Estimated by a model fitted to DFT

* FePt(001)/BAs(110) stack: ML-predicted r2SCAN+rVV10 (remark: this method failed a lab check: work of separation) interfacial work of separation 3.3 J m⁻²
* In(101) on N-ended Ta2N(0001) (ε-Fe2N structure): ML-predicted r2SCAN+rVV10 (remark: this method has passed no lab check, and failed one on pairs that react) interfacial work of separation 1.1 J m⁻²
* NiGe(011)/Pd₂Si(101̄0) stack: ML-predicted r2SCAN+rVV10 interfacial work of separation 2.7 J m⁻²
* Al(110)/BAs(110) stack: ML-predicted r2SCAN+rVV10 (remark: this method failed a lab check: work of separation) interfacial work of separation 1.7 J m⁻²
* Ru(101̄0)/monoclinic BiVO₄(010) stack: ML-predicted r2SCAN+rVV10 (remark: this method failed a lab check: work of separation) interfacial work of separation 1.4 J m⁻²
* Ga(100)/VB(010) stack: ML-predicted r2SCAN+rVV10 interfacial work of separation 3.8 J m⁻²
* PtSe₂(0001)/LiO(101̄0) stack: ML-predicted r2SCAN+rVV10 (remark: this method failed a lab check: work of separation) interfacial work of separation 0.3 J m⁻²
* NbSb₂(201̄)/Nb₃Al₂C(100) stack: ML-predicted r2SCAN+rVV10 interfacial work of separation 2.2 J m⁻²
* Hf₃AlN(001)/Ag₃Sn(001) stack: ML-predicted r2SCAN+rVV10 interfacial work of separation 2.3 J m⁻²
* Sc(0001) on TiSi(001) (FeB structure): ML-predicted r2SCAN+rVV10 (remark: this method has passed no lab check, and failed one on pairs that react) interfacial work of separation 3 J m⁻²
* Rh₂P(110)/Cu₃TaSe₄(110) stack: ML-predicted r2SCAN+rVV10 (remark: this method failed a lab check: work of separation) interfacial work of separation 1.2 J m⁻²
* Cr₃C(010)/Ni₃B(001) stack: ML-predicted r2SCAN+rVV10 interfacial work of separation 5.8 J m⁻²
* Pnma NiGe(011) on P63/mmc NiSb(0001): ML-predicted r2SCAN+rVV10 interfacial work of separation 2.9 J m⁻²
* PdSb₂(111)/Cu₃Au(111) stack: ML-predicted r2SCAN+rVV10 interfacial work of separation 2.3 J m⁻²
* Fm-3m Co2MnAl(110) on P63/mmc Zn(0001): ML-predicted r2SCAN+rVV10 interfacial work of separation 2.6 J m⁻²
* Fm-3m VH2(110) on Pnnm CuSe2(010): ML-predicted r2SCAN+rVV10 interfacial work of separation 1.5 J m⁻²
* Nb₂AlC(0001)/IrSi(101) stack: ML-predicted r2SCAN+rVV10 interfacial work of separation 4.8 J m⁻²
* Ag(100)/NdCd(111) stack: ML-predicted r2SCAN+rVV10 interfacial work of separation 2 J m⁻²
* CuAl(001)/HoRh(110) stack: ML-predicted r2SCAN+rVV10 interfacial work of separation 2.9 J m⁻²
* Sn(110)/Zr₃AlN(001) stack: ML-predicted r2SCAN+rVV10 interfacial work of separation 2.2 J m⁻²
* Fm-3m Pb(100) on I4/mmm Pt2Si(101): ML-predicted r2SCAN+rVV10 interfacial work of separation 1.9 J m⁻²
* Pnma BaCl2(001) on R-3 ZnPtF6(01-12): ML-predicted r2SCAN+rVV10 interfacial work of separation 0.4 J m⁻²
* HfSi(001)/WSi₂(110) stack: ML-predicted r2SCAN+rVV10 interfacial work of separation 3.2 J m⁻²
* Cu₂GeTe₃(010)/ZrPtGe(001) stack: ML-predicted r2SCAN+rVV10 interfacial work of separation 1.6 J m⁻²
* Fm-3m Ir(110) on Pm-3m TaIr3(100): ML-predicted r2SCAN+rVV10 interfacial work of separation 6 J m⁻²
* PtSn₂(111)/YP(100) stack: ML-predicted r2SCAN+rVV10 interfacial work of separation 1 J m⁻²
* LiH(100)/monoclinic Al₂O₃(100) stack: ML-predicted r2SCAN+rVV10 interfacial work of separation 1.3 J m⁻²
* ScRh₃(100)/VH₂(110) stack: ML-predicted r2SCAN+rVV10 interfacial work of separation 3.9 J m⁻²
* Mg(0001)/Pt₃Ge(211) stack: ML-predicted r2SCAN+rVV10 interfacial work of separation 3.2 J m⁻²
* HfS₂(0001)/CdF₂(111) stack: ML-predicted r2SCAN+rVV10 interfacial work of separation 0.4 J m⁻²
* Ir₃Si₄(100)/InN(101̄0) stack: ML-predicted r2SCAN+rVV10 (remark: this method failed a lab check: work of separation) interfacial work of separation 3.5 J m⁻²
* Pm-3m FeCo(110) on F-43m GaAs(110): ML-predicted r2SCAN+rVV10 (remark: this method failed a lab check: work of separation) interfacial work of separation 2.4 J m⁻²